Properties predicted by machine learning for possibly hypothetical materials (not simulated directly):

crystal  space group  theory  conduction-band effective mass [m_e]
C12H8CoN2O6  C2/c  ML-r2SCAN meta-GGA  6.2